About these data: all values are estimated by a machine-learned model of the named method and are neither calculated nor measured. Some random noise has been added.

The surrogate HSE pair binding energy for neutral defects (positive if bound) for the complex formed by the Ti interstitial and the vanadium interstitial in Ca1 F2 (Fm-3m, cubic) is 0.0 eV.
Evaluating the E$_b$ (isolated defects minus complex) for neutral defects for interstitial Pd next to interstitial Ti in diamond-cubic Ge (Fd-3m) with surrogate HSE gives 1.0 eV.
Evaluating the interfacial segregation energy (energy at the preferred interface site, taking the semiconductor interior as zero) for Cl at an interstitial site placed at the Zr5Ge3-on-Si(110) interface (remark: an idealized interface) with surrogate r²SCAN gives about -3.6 eV.
Within surrogate HSE, the trap binding energy (last interstitial only, all species neutral, positive if trapped) for Li at an interstitial site attached to a cluster of one Si substituted next to a vacancy in α-Ge comes to 1.83 eV.
Entry for a Co$_\text{Si}$-Ag$_\text{i}$ pair in diamond cubic elemental silicon: surrogate HSE binding energy (positive if they attract) (between neutral defects) = about 1.9 eV.
[surrogate r2SCAN+rVV10] The relaxed work of separation (impurity left on the energetically preferred surface) for Ba(110) on VC(110) with a sheet density of 4.6e14 Cl atoms per cm² trapped beneath the film (remark: this method has passed no lab check, and failed one on pairs that react) is about 2.28 J/m2.
In this work, the dopant segregation energy (best interface site relative to the semiconductor interior, negative if the interface is preferred) for an interface between amorphous Ga0.7La0.3O1.5 and Si(001) containing an extra Au atom between lattice sites (remark: an idealized interface; a learned potential made the glass) at the surrogate r²SCAN level is -1.4 eV.
For the complex formed by a Ta interstitial defect and a Cu interstitial defect (Ta_{i}–Cu_{i}) in diamond-cubic germanium, we find the surrogate HSE binding energy (positive if they attract) (between neutral defects) to be about 0.70 eV.
Within surrogate HSE, the binding energy (positive if they attract) (between neutral defects) for an oxygen vacancy defect paired with an interstitial vanadium atom in cubic yttrium oxide (Ia$\bar{3}$, cubic) comes to about 1.9 eV.
In this work, the binding energy of the complex (neutral pair from neutral constituents, energy cost of separating the pair) for an Ag interstitial defect next to a substitutional As impurity at the Cd site (Ag_i–As_Cd) in CdTe (cadmium telluride) at the surrogate HSE level is about 0.7 eV.
If surrogate HSE is used for an Ag interstitial next to a Nb interstitial in wurtzite BeO (P63mc), the resulting binding energy (neutral pair from neutral constituents, energy cost of separating the pair) is 0.43 eV.
Applied to In on Si's site next to Se on Si's site in diamond cubic Si (Fd-3m), surrogate HSE gives the binding energy (positive if they attract) (between neutral defects) as 2.0 eV.
Question: For Pt(001) on PtCoO2(11-20) with 6.9 atoms of S per square nanometre between them (remark: not checked against measurements), what is the relaxed work of separation in surrogate r²SCAN? Answer: 1.0 J/m2.
Here the Eb (isolated defects minus complex) for neutral defects for a defect pair of a nitrogen atom occupying a germanium lattice site and a germanium-site vacancy in zinc-blende SiGe (ordered mixed crystal) is given by surrogate HSE as 2.27 eV.
Surrogate HSE puts the binding energy (positive if they attract) (between neutral defects) for Ge-site Ga paired with Ge-site Bi in zinc blende SiGe (atomically ordered alloy) at about 1.45 eV.
The work of separation (relaxed, with the impurity staying on whichever surface gives the lower energy) that surrogate r2SCAN+rVV10 assigns to Cu(111) deposited over 12.3 atoms/nm² of H on baddeleyite-type HfO2(111) (remark: this method failed a lab check: a work of adhesion's change between two substrates) is 0.55 J/m2.
Next is the Zr_i defect at the interface of Si(111) with an overlayer of Rh2Si (Co2Si type) (remark: an idealized interface), where surrogate r²SCAN puts the segregation energy (energy change on moving the dopant from inside the semiconductor to its most stable interface site) at -3.3 eV.
